Surrogate-model predictions for known or invented materials:

With ML-r2SCAN, we obtain for barium chromium niobium oxide (Ba7CrNb16O48) [Pm] (temp. 300 K) a lattice thermal conductivity without isotope scattering of 1.8 W m⁻¹ K⁻¹.

Calculations on strontium silver copper fluoride (SrAgCu2F8) [I-4] (temp. 300 K) with ML-r2SCAN yield a lattice thermal conductivity without isotope scattering of 1.2 W m⁻¹ K⁻¹.

Calculations on silver barium oxide (Ag2BaO2) [C2/c] (temperature: 300) with ML-r2SCAN yield a directionally averaged lattice thermal conductivity κl at room temperature for a monoisotopic composition (Peierls–Boltzmann equation, r2SCAN) of 1.6 W m⁻¹ K⁻¹.

Calculations on thallium terbium telluride (TlTbTe2) [R-3m] (temp. 300 K) with ML-r2SCAN yield a lattice thermal conductivity without isotope scattering of 1.1 W m⁻¹ K⁻¹.

With ML-r2SCAN, we obtain for cesium indium sulfide (CsInS2) [P6_3/mmc] a directionally averaged lattice thermal conductivity κl at room temperature for a monoisotopic composition (Peierls–Boltzmann equation, r2SCAN) of 2.2 W m⁻¹ K⁻¹.

Calculations on Mo2LaSbO9 [C2/c] (temp. 300 K) with ML-r2SCAN yield a lattice thermal conductivity without isotope scattering of 1.1 W m⁻¹ K⁻¹.

With ML-r2SCAN, we obtain for SrEuO2H2I2 [C2/c] (temp. 300 K) a lattice thermal conductivity without isotope scattering of 1.2 W m⁻¹ K⁻¹.

Calculations on VO5Sb [P2_1/c] (temp. 300 K) with ML-r2SCAN+rVV10 yield a lattice thermal conductivity without isotope scattering of 6 W m⁻¹ K⁻¹.

With ML-r2SCAN, we obtain for beryllium arsenide (BeAs2) [P2_1/c] (temp. 300 K) a lattice thermal conductivity without isotope scattering of 43 W m⁻¹ K⁻¹.

Calculations on lanthanum gallium oxide (La4Ga6O15) [Ima2] with ML-r2SCAN yield a directionally averaged lattice thermal conductivity κl at room temperature for a monoisotopic composition (Peierls–Boltzmann equation, r2SCAN) of 1.1 W m⁻¹ K⁻¹.

With ML-r2SCAN, we obtain for CaP4O11 [C2/c] (temperature: 300) a directionally averaged lattice thermal conductivity κl at room temperature for a monoisotopic composition (Peierls–Boltzmann equation, r2SCAN) of 1.4 W m⁻¹ K⁻¹.

Calculations on CuLi2Cs3SeS2 [Pmmn] (temperature: 300) with ML-r2SCAN yield a directionally averaged lattice thermal conductivity κl at room temperature for a monoisotopic composition (Peierls–Boltzmann equation, r2SCAN) of 0.8 W m⁻¹ K⁻¹.

Calculations on CuGe12Si16As3 [P1] (temperature: 300) with ML-r2SCAN yield a directionally averaged lattice thermal conductivity κl at room temperature for a monoisotopic composition (Peierls–Boltzmann equation, r2SCAN) of 18 W m⁻¹ K⁻¹.

Calculations on BaFe2(PO4)2 [P21/c] (at 300 K) with ML-r2SCAN yield a lattice thermal conductivity without isotope scattering of 2.3 W m⁻¹ K⁻¹.

With ML-r2SCAN, we obtain for lithium cobalt iron sulfide (Li3CoFeS4) [Cm] a directionally averaged lattice thermal conductivity κl at room temperature for a monoisotopic composition (Peierls–Boltzmann equation, r2SCAN) of 6 W m⁻¹ K⁻¹.

With ML-r2SCAN, we obtain for scandium aluminum thallium fluoride (ScAl2Tl3F12) [P-1] (temp. 300 K) a lattice thermal conductivity without isotope scattering of 0.7 W m⁻¹ K⁻¹.